Rough figures, taken from calculations and perturbed at random

Formula  Space group  System  Theory  (+1/0) defect level above the top of the valence band [eV]
beta-Ga2O3  C2/m  Li on Ga's site next to Sn on Ga's site  approximate HSE06  0.87